Estimates from a network trained on simulations (not calculations).

Within ML-r²SCAN+rVV10, amorphous B2O3-Al2O3-P2O5 (molar ratio 85:9:6) (remark: a learned potential made the glass) is found to have a formation energy of -2.58 eV/atom.
the lithium niobium molybdenum boride LiNbMoB6 (space group P-6m2) was studied in ML-r²SCAN, where its plasma frequency equals 3.38 eV.
A (1 1 -1) slab of C5H8ON2F4 (space group C2/c) was studied in ML-r²SCAN+rVV10, where its ionization energy equals 6.58 eV.
Within ML-r²SCAN, the (110) surface of LaLuAl2O6 (space group P4/mmm) is found to have a surface energy of 1.70 J/m².